Approximate values from a learned model for materials that may not exist (not simulated directly)

- Cu₃Zr deposited on a-HfSiO₄: ML-r²SCAN (remark: a learned potential made the glass; this method failed a lab check) effective work function 4.05 eV
- Nb2Pd3Se8 (Pbam), Cl on Se's site: ML-HSE (remark: further charges may be stable) transition level above valence band (+1/0) 0.80 eV